Estimates, from a fitted model

# ML-estimated volume per atom [Å³]; ML-estimated formation enthalpy [eV/atom]
Er3Ga8W6Yb2 | 18.22, -0.37
Nb0.3La0.7ReSi (P-62m) | 19.17, -0.58
Ho5C2Ge2 | 20.5, -0.78
La4Au5Br2 | 25.9, -1.15
Os2Si2Zn3 | 14.33, -0.24
Cl2O6Pd | 14.70, -0.19
AlCl6LiSr (No. 163) | 24.8, -2.29
Sm2SrTe4 | 34.9, -1.72
InSiTm | 21.3, -0.56
Ag9SbSe6 | 22.3, -0.16
NiSb3Sm | 23.3, -0.67
NaO12Sb3Sr4 | 13.11, -2.49
Bi4S16Sn | 24.9, -0.25
F2H6O3Zn | 8.62, -1.43
Cr2H12Ti4N2O5F2 (P21/c) | 9.07, -1.39
LiInCr2O8 | 13.44, -1.81